crystal  space group  theory  remark  predicted volume deformation potential of the band gap aV [eV]
BaRuBiO6  P312, no. 149  ML-r2SCAN  -  -0.02
Ra2CaAlO4F  Fmmm  ML-r2SCAN  -  -7.93
C14H18Br2N2Cu  Cc, no. 9  ML-r2SCAN+rVV10  -  0.19
BiAuO2  Pnma, no. 62  ML-r2SCAN  -  0.78
GeAs4H8AuF32  P-1, no. 2  ML-r2SCAN+rVV10  -  0.16
Ir4SnS8  F-43m, no. 216  ML-r2SCAN  -  -0.91
RbAu(OH)4  I222, no. 23  ML-r2SCAN+rVV10  -  0.87
Cs2Sn4As3P3O24  P6_3/m, no. 176  ML-r2SCAN  -  -7.34
Na3ZrSbTeS4  R3c, no. 161  ML-r2SCAN  -  1.61
C14H18I2B2Pd  P-1  ML-r2SCAN+rVV10  -  0.71
Sr3Sb2Sc2O5S2  I4/mmm, no. 139  ML-r2SCAN  -  0.47
Sm3BO3N2  Pnma, no. 62  ML-r2SCAN  4f levels left out  0.33
Co2HgSnTe4  I-42m, no. 121  ML-r2SCAN+rVV10  -  1.31
C12H12CoO6  P2_1/c, no. 14  ML-r2SCAN+rVV10  -  1.22
C18H18Br2N2O2  P21/m  ML-r2SCAN+rVV10  -  0.94
Mg11Sb4O21  P-3c1, no. 165  ML-r2SCAN+U  -  -6.56
C36H34Br2ZnO6  P-1, no. 2  ML-r2SCAN+rVV10  -  0.85
Sr2LaBiO6  C2/m, no. 12  ML-r2SCAN  -  -5.28
thallium cobalt trichloride  Cm, no. 8  ML-r2SCAN+U  -  1.85
Ca3AlP3  Pnma, no. 62  ML-r2SCAN  -  1.95
ZnNa2MgF6  P21/c  ML-r2SCAN  -  -4.57
BeGaAlTe2Se2  P1, no. 1  ML-r2SCAN+rVV10  -  1.53
Sn2MgMnO6  C2/m, no. 12  ML-r2SCAN+U  -  0.71
Mg5Be5Sb4Te4Ir4  I4_1/amd, no. 141  ML-r2SCAN  -  0.32
C10H4P2S2  P-1  ML-r2SCAN+rVV10  -  1.92
Zr3MoN6  Pnma, no. 62  ML-r2SCAN  -  0.80
SnW3Y3O11  Cmcm, no. 63  ML-r2SCAN+U  -  0.90
C8H12N2NiO4S2  P2_1, no. 4  ML-r2SCAN+rVV10  -  0.63
NaYbP2O7  P2_1/c, no. 14  ML-r2SCAN  -  -0.81
SrIn4Ga4Sn3Te4S12  P-1  ML-r2SCAN+rVV10  -  1.92